Estimated by a model fitted to DFT

monoclinic HfO2 in No. 14, P_Hf-Ti_Hf complex by surrogate HSE06 (remark: shallow levels aren't counted) -> transition level above valence band (0/-2) 4.24 eV